crystal, functional, remark, ⟨CN⟩
amorphous Ta73C27 at 2.225 g/cm³, ML-r2SCAN+rVV10, a learned potential made the glass; the potential biases the coordination, 7.6
non-crystalline In₀.₁₄Ge₀.₅₉Se₀.₂₇, ML-r2SCAN+rVV10, a learned potential made the glass, 3.6
amorphous Al64N33Y3 at 2.618 g/cm³, ML-r2SCAN+rVV10, a learned potential made the glass; the potential biases the coordination, 4.6
non-crystalline Si₀.₅₆N₀.₀₉O₀.₀₉H₀.₂₆ (1.809 g/cm3), ML-r2SCAN+rVV10, a learned potential made the glass; the potential biases the coordination, 3.6
non-crystalline Al₀.₁₅Si₀.₃₃Te₀.₁₈Se₀.₃₄, ML-r2SCAN+rVV10, a learned potential made the glass, 3.2
amorphous Sn29Se66S5, ML-r2SCAN+rVV10, a learned potential made the glass, 3.0
amorphous C66Zr25Si9 at 2.049 g/cm³, ML-r2SCAN+rVV10, a learned potential made the glass; the potential biases the coordination, 4.1
non-crystalline B₀.₇₆C₀.₂₄ (1.971 g/cm3), ML-r2SCAN+rVV10, a learned potential made the glass; the potential biases the coordination, 4.7
amorphous Ga83H17 at 2.129 g/cm³, ML-r2SCAN+rVV10, a learned potential made the glass; the potential biases the coordination, 4.8
"non-crystalline Si–H (42 at.% Si and 58 at.% H, 1.983 g/cm3)", ML-r2SCAN+rVV10, a learned potential made the glass; the potential biases the coordination, 4.1
non-crystalline Y₀.₁₈Si₀.₈₂ (2.255 g/cm3), ML-r2SCAN+rVV10, a learned potential made the glass; the potential biases the coordination, 4.6
amorphous Zr50N36W14, ML-r²SCAN, a learned potential made the glass, 10.3
amorphous Ge48Ag13Ba35S4, ML-r2SCAN+rVV10, a learned potential made the glass, 7.1
a-Fe₀.₇₉Zr₀.₀₉B₀.₀₇P₀.₀₅, ML-r²SCAN, a learned potential made the glass, 12.3
a-Zr₀.₆Fe₀.₃Ni₀.₁, ML-r²SCAN, a learned potential made the glass, 12.4
non-crystalline Zr₀.₁₁Si₀.₈₉, ML-r²SCAN, a learned potential made the glass, 6.9
non-crystalline Ge₀.₁₆As₀.₂₂Se₀.₆₂, ML-r2SCAN+rVV10, a learned potential made the glass, 2.5
non-crystalline Ga₀.₁₆In₀.₁₄Se₀.₇, ML-r2SCAN+rVV10, a learned potential made the glass, 3.1
amorphous Sn6In83Se11, ML-r2SCAN+rVV10, a learned potential made the glass, 5.1
non-crystalline As₀.₅₄P₀.₁₄Se₀.₃₂, ML-r2SCAN+rVV10, a learned potential made the glass, 2.7
non-crystalline Mn₀.₅₁Si₀.₂₈B₀.₂₁, ML-r²SCAN, a learned potential made the glass, 10.8
"non-crystalline Si–C–H (58 at.% Si, 38 at.% C and 4 at.% H, 2.591 g/cm3)", ML-r2SCAN+rVV10, a learned potential made the glass; the potential biases the coordination, 3.9
"non-crystalline Si–C–N–H (27 at.% Si, 45 at.% C, 15 at.% N and 13 at.% H, 2.098 g/cm3)", ML-r2SCAN+rVV10, a learned potential made the glass; the potential biases the coordination, 3.4
amorphous H25N51Si12B12 at 2.545 g/cm³, ML-r2SCAN+rVV10, a learned potential made the glass; the potential biases the coordination, 3.4
a-Zr₀.₆₁Cu₀.₃₉, ML-r²SCAN, a learned potential made the glass, 12.2
amorphous B89H11 at 2.249 g/cm³, ML-r2SCAN+rVV10, a learned potential made the glass; the potential biases the coordination, 6.1
a-Fe₀.₆₄Nb₀.₂₈W₀.₀₈, ML-r²SCAN, a learned potential made the glass, 12.6
a-Fe₀.₈₃Co₀.₀₈Zr₀.₀₃B₀.₀₆, ML-r²SCAN, a learned potential made the glass, 12.5
a-Fe₀.₆₈W₀.₀₇Si₀.₂₅, ML-r²SCAN, a learned potential made the glass, 12.4
non-crystalline Si₀.₃Te₀.₄₉S₀.₂₁, ML-r2SCAN+rVV10, a learned potential made the glass, 2.6
a-Co₀.₆₉Ga₀.₁₈Al₀.₁₃, ML-r²SCAN, a learned potential made the glass, 12.4
non-crystalline Ge₀.₀₅Te₀.₃₅Se₀.₆, ML-r2SCAN+rVV10, a learned potential made the glass, 2.2